Machine-learning estimates (not calculations).

We ran ML-r2SCAN+rVV10 on Cs2Ba3S4 [Fmmm] (at 300 K) and found that its median phonon scattering time for heat-carrying modes is 9.2 ps.

We ran ML-r²SCAN on Ti3Al3AgAu2S12 [R3m] (at 300 K) and found that its median phonon scattering time for heat-carrying modes is 2.40 ps.

When Ge4ScSi2S7 [C2] (at 300 K) is calculated with ML-r²SCAN, the median phonon scattering time for heat-carrying modes is 10.2 ps.

We ran ML-r2SCAN+rVV10 on K3Sc3SnS8 [R-3m] (at 300 K) and found that its median phonon scattering time for heat-carrying modes is 7.9 ps.

When SrFeCu2SiS6 [Pm] (at 300 K) is calculated with ML-r²SCAN, the median phonon scattering time for heat-carrying modes is 6.7 ps.

We ran ML-r2SCAN+rVV10 on PoSb2TeS6 [P-1] (at 300 K) and found that its median phonon scattering time for heat-carrying modes is 10.0 ps.

When La3ScBeS7 [P63] (at 300 K) is calculated with ML-r²SCAN, the median phonon scattering time for heat-carrying modes is 14.8 ps.

We ran ML-r2SCAN+rVV10 on Na5Ag3S4 [Pccm] (at 300 K) and found that its median phonon scattering time for heat-carrying modes is 7.8 ps.

We ran ML-r²SCAN on Ca6Zn7F26 [Immm] (at 300 K) and found that its median phonon scattering time for heat-carrying modes is 2.84 ps.

We ran ML-r²SCAN on Ga2(HPO3)3 [P63/m] (at 300 K) and found that its median phonon scattering time for heat-carrying modes is 9.9 ps.

We ran ML-r²SCAN on Tl2MnGeS4 [I-42m] (at 300 K) and found that its median phonon scattering time for heat-carrying modes is 1.81 ps.

We ran ML-r²SCAN on Sr4TeO7 [F-43m] (at 300 K) and found that its median phonon scattering time for heat-carrying modes is 5.9 ps.